Machine-learning estimates, not calculations

## gallium nitride, interstitial vanadium adjacent to S at the N position
ML-predicted HSE06 hybrid DFT results
remark: shallow levels aren't counted
charge-state transition level (+4/+3) referenced to the VBM: 0.81 eV

## α-alumina, Li at the Al position adjacent to Li at the Al position
ML-estimated HSE06 hybrid DFT results
remark: shallow levels aren't counted
charge-state transition level (-2/-3) referenced to the VBM: 2.25 eV